Surrogate-model predictions for possibly hypothetical materials.

[ML-r²SCAN+rVV10 with HSE06 band edges] ordered W0.875Mo0.125Se2 in P-6m2, #187, N_Se defect, growth conditions giving the lowest defect formation energy (remark: further charges may be stable): energy of defect formation with the Fermi level at the gap centre = 1.04 eV
[ML-r²SCAN+rVV10 with HSE06 band edges] IrAsSe in Pca2_1, #29, As_i defect, growth conditions giving the lowest defect formation energy (remark: further charges may be stable): energy of defect formation with the Fermi level at the gap centre = 4.83 eV
[ML-r²SCAN+rVV10 with HSE06 band edges] αII-vanadium oxyphosphate, F_O defect, growth conditions giving the lowest defect formation energy (remark: further charges may be stable): energy of defect formation with the Fermi level at the gap centre = -0.25 eV
[ML-r²SCAN with HSE06 band edges] HoNiBi in F-43m, Ni on Bi's site, in the growth that favours it most (remark: further charges may be stable): energy of defect formation with the Fermi level at the gap centre = 2.66 eV
[ML-r²SCAN with HSE06 band edges] Ba2Ca(BO3)2 in C2/m, #12, Ge_B defect, growth conditions giving the lowest defect formation energy (remark: further charges may be stable): energy of defect formation with the Fermi level at the gap centre = 1.75 eV
[ML-r²SCAN+rVV10 with HSE06 band edges] Na5In2SbTe4S4 in P2, #3, V_S defect, growth conditions giving the lowest defect formation energy (remark: further charges may be stable): energy of defect formation with the Fermi level at the gap centre = 0.99 eV
[ML-r²SCAN with HSE06 band edges] In2Ga2Cu2TeS5 in P-3m1, S vacancy, in the growth that favours it most (remark: further charges may be stable): energy of defect formation with the Fermi level at the gap centre = 1.18 eV
[ML-r²SCAN+rVV10 with HSE06 band edges] BiIn2Se4 in P4/nnc, #126, O_Se defect, growth conditions giving the lowest defect formation energy (remark: further charges may be stable): energy of defect formation with the Fermi level at the gap centre = 0.90 eV
[ML-r²SCAN with HSE06 band edges] Ag4MgGe2S7 in Cc, Sn on Ag's site, in the growth that favours it most (remark: further charges may be stable): energy of defect formation with the Fermi level at the gap centre = 1.16 eV
[ML-r²SCAN+rVV10 with HSE06 band edges] HfSrS3 in Pnma, #62, Ti_Hf defect, growth conditions giving the lowest defect formation energy (remark: further charges may be stable): energy of defect formation with the Fermi level at the gap centre = 0.59 eV
[ML-r²SCAN with HSE06 band edges] K3MnRh3S8 in R-3m, #166, V_K defect, growth conditions giving the lowest defect formation energy (remark: further charges may be stable): energy of defect formation with the Fermi level at the gap centre = 0.49 eV
[ML-r²SCAN+rVV10 with HSE06 band edges] MgZnTe2 in P-4m2, Zn vacancy, in the growth that favours it most (remark: further charges may be stable): energy of defect formation with the Fermi level at the gap centre = 0.96 eV
[ML-r²SCAN with HSE06 band edges] ordered Mg0.25Zn0.75S in I-42m, #121, Li_Mg defect, growth conditions giving the lowest defect formation energy (remark: further charges may be stable): energy of defect formation with the Fermi level at the gap centre = -0.10 eV
[ML-r²SCAN with HSE06 band edges] NiGeO3 in R3c, Ru on Ni's site, in the growth that favours it most (remark: further charges may be stable): energy of defect formation with the Fermi level at the gap centre = 1.07 eV
[ML-r²SCAN with HSE06 band edges] BaB2S4 in Cc, S on B's site, in the growth that favours it most (remark: further charges may be stable): energy of defect formation with the Fermi level at the gap centre = 1.68 eV
[ML-r²SCAN with HSE06 band edges] ThRuP8 in P-31c, Si on P's site, in the growth that favours it most (remark: further charges may be stable): energy of defect formation with the Fermi level at the gap centre = 0.71 eV
[ML-r²SCAN with HSE06 band edges] GaPO4 in P3121, interstitial Pt, in the growth that favours it most (remark: further charges may be stable): energy of defect formation with the Fermi level at the gap centre = 4.02 eV
[an ML model of the study of a defect (r²SCAN, against HSE06's band edges)] ordered BeGeAs1.5P0.5 in C2, #5, Si_P defect (remark: further charges may be stable): defect formation energy (DFE) with EF at the center of the band gap, under defect-favoring growth conditions = 1.04 eV
[an ML model of the study of a defect (r²SCAN+rVV10, against HSE06's band edges)] Bi2SnS4 in R-3m, interstitial Mg (remark: further charges may be stable): defect formation energy (DFE) with EF at the center of the band gap, under defect-favoring growth conditions = 0.07 eV
[ML-r²SCAN with HSE06 band edges] scandium vanadate in I4_1/amd, #141, Tc_V defect, growth conditions giving the lowest defect formation energy (remark: further charges may be stable): energy of defect formation with the Fermi level at the gap centre = -0.05 eV
[an ML model of the study of a defect (r²SCAN, against HSE06's band edges)] silver aluminum oxide in R-3m, #166, F_O defect (remark: further charges may be stable): defect formation energy (DFE) with EF at the center of the band gap, under defect-favoring growth conditions = 1.40 eV
[an ML model of the study of a defect (r²SCAN, against HSE06's band edges)] ordered LiTa0.75Nb0.25O3 in R3, #146, Ru_Nb defect (remark: further charges may be stable): defect formation energy (DFE) with EF at the center of the band gap, under defect-favoring growth conditions = -0.05 eV
[ML-r²SCAN with HSE06 band edges] Be2Ge2Sb3P in C2, P vacancy, in the growth that favours it most (remark: further charges may be stable): energy of defect formation with the Fermi level at the gap centre = 1.81 eV
[an ML model of the study of a defect (r²SCAN, against HSE06's band edges)] Be2Ga5Ge2N9 in C222_1, #20, Ag_Ge defect (remark: further charges may be stable): defect formation energy (DFE) with EF at the center of the band gap, under defect-favoring growth conditions = 5.79 eV